Crystal; Space group; System; Method; Result
Cmc2_1 Ag2GeS3(010) on P6_3mc ZnO(0001)A; -; -; ML-r²SCAN+rVV10 with HSE06 band edges; valence band offset (Ag2GeS3 relative to ZnO) 1.54 eV
orthorhombic ZnCa2; Pnma; (210) slab; ML-DFT (r2SCAN); work function Φ 2.93 eV